Machine-learning estimates, not calculations

| Compound | System | Theory | Binding energy (positive if they attract) (F_O(+1) + La_Hf(+1) → F_O–La_Hf(+2)) [eV] |
|---|---|---|---|
| monoclinic HfO2 | substitutional F impurity at the O site complexed with a substitutional La impurity at the Hf site | estimated DFT-HSE06 | 0.18 |